Surrogate-model predictions

Formula & Space group & Case & Theory & Remark & Result \\
\hline
4H-SiC & P63mc & Al_C-N_Si pair & estimated HSE06 & shallow levels aren't counted & transition level above valence band (+2/+1) 0.37 eV \\
α-Al2O3 & R-3c & Be at a site normally held by Al in the first coordination shell of La substituting for Al & ML-predicted HSE06 & shallow levels aren't counted & 0/-1 level, VBM-referenced 1.74 eV \\
rhombohedral perovskite LaAlO$_3$ & - & vanadium in an interstitial position complexed with magnesium incorporated on the aluminum sublattice & ML-hybrid DFT (HSE06) & shallow levels aren't counted & (+1/0) thermodynamic transition level above the valence band edge 3.6 eV \\
α-quartz SiO2 & - & single C atom replacing Si with Be substituting for Si as its nearest neighbour & ML-HSE06 & shallow levels aren't counted & transition level above valence band (-1/-2) 3.59 eV \\